# Estimates from a network trained on simulations (not first-principles results)

Within ML-r2SCAN meta-GGA, TiSb2 on 3C-SiC(110) is found to have an interface energy of 2.2 J/m².

Within ML-r2SCAN with HSE06 band edges, lithium substituting for mercury (LiHg) in HgZnS$_{2}$ (space group Pmn2$_{1}$) (defect formation energy minimized over growth conditions) (remark: further charges may be stable) is found to have a formation energy with Fermi level in mid gap of 0.0 eV.

BaZr$_{4}$Te$_{8}$ (space group R$\bar{3}$m) was studied in ML-r2SCAN meta-GGA, where its shear modulus equals 17 GPa.

Within ML-r2SCAN meta-GGA, the (001) surface of Sc2Mn (space group Cmcm) is found to have a surface energy of 1.3 J/m².

the PtSb/a-Al$_{2}$O$_{3}$ interface was studied in ML-r2SCAN meta-GGA (remark: a learned potential made the glass), where its unrelaxed work of separation equals 0.2 J/m².

The (110) surface of MgNi2Sn (space group Fm-3m) was studied in an ML model of the study of adsorption in HSE06 (starting from r2SCAN's structures), where its adsorption energy of O by HSE06 equals -0.2 eV.

Within ML-HSE06 hybrid DFT, the (010) facet of HgAl$_{2}$O$_{4}$ (space group P2$_{1}$/c) (from the bulk band edges) is found to have an ionization potential of 8.4 eV.

Within ML-r2SCAN+rVV10, melt-quenched amorphous Se$_{0.41}$Si$_{0.28}$Ge$_{0.19}$Sb$_{0.12}$ (remark: a learned potential made the glass) is found to have a density of 4.1 g/cm³.

F migration by the vacancy mechanism in Ba4Mg(CN2)4F2 (space group P21/c) (charge: -1, path: the easiest) was studied in ML-r2SCAN on a learned potential's paths, where its migration barrier equals 1.9 eV.

LiB$_{3}$O$_{5}$ (100) on top of K$_{2}$S (111), lattice match 2 was studied in ML-r2SCAN+rVV10 (remark: this method failed a lab check), where its work of separation equals 0.5 J/m².

Chromium substituting for bismuth (CrBi) in CaMg$_{2}$Bi$_{2}$ (space group P$\bar{3}$m1) was studied in ML-HSE06 hybrid DFT (remark: further charges may be stable), where its transition level above valence band (0/-1) equals 0.3 eV.

P$_{2}$O$_{5}$ (space group P4/n) was studied in ML-r2SCAN+U (remark: without LO-TO splitting), where its highest zone-center phonon frequency equals 1337 cm⁻¹.